Machine-learning estimates, not calculations

Crystal  Method  Remark  Work of separation [J/m²]
LaOF(001) with a Co2MnSi(110) overlayer  surrogate r²SCAN+rVV10  this method failed a lab check: work of separation  0.87
AlB2(0001) with a HfSiS(001) overlayer  surrogate r²SCAN+rVV10  -  0.82
ThN(100) with a V6Si5(010) overlayer  surrogate r²SCAN+rVV10  -  2.45
MgAg(100) with a PtSe2(0001) overlayer  surrogate r²SCAN+rVV10  -  1.32
Pm-3m NiAl(110) on P6422 TaSi2(10-10)  surrogate r²SCAN+rVV10  -  2.98
I4/mcm Hf2Ge(112) on C2/m TaSb2(001)  surrogate r²SCAN+rVV10  -  3.44
NbSb2(20-1) with a monoclinic MoO2(100) overlayer  surrogate r²SCAN+rVV10  -  0.93
IrO2(100) with a V3S(110) overlayer  surrogate r²SCAN+rVV10  -  4.01